Machine-learning estimates, not calculations

monoclinic HfO2, Mg substituting for Hf immediately neighbouring the Fe interstitial by ML-HSE06 (remark: shallow levels aren't counted) -> -1/-2 level, VBM-referenced 4.29 eV
α-quartz SiO2, substitutional Se on the O sublattice paired with a Na interstitial by estimated HSE06 (remark: shallow levels aren't counted) -> ε(+3/+1) above the valence band maximum 0.11 eV